Estimates, from a fitted model

For each compound: ML-estimated band gap [eV]; ML-estimated Debye θ [K]; ML-estimated atomic volume Ω [Å³]; ML-estimated static dielectric constant; ML-estimated ΔH_f [eV/atom]
Cu10GeS6Se2: 1.14 267 16.9 13 -0.29
GdMnO2.95S0.05: 1.36 424 11.8 19 -3.0
V2HgO5.6Cl0.4: 2.36 295 14.0 16 -2.0
Cu1.86Fe0.06O0.99N0.09: 2.24 232 12.9 9 -0.55
CeSn3P3 (cerium tin phosphide): 0.49 273 24 34 -0.57
SiO1.88Se0.12: 6.47 508 14.6 4.5 -3.0
Sr2BaMoS6 (strontium barium molybdenum sulfide): 1.70 239 26 15 -1.7
Cu0.04Ag0.96AlGeS4: 2.98 274 22 8 -0.72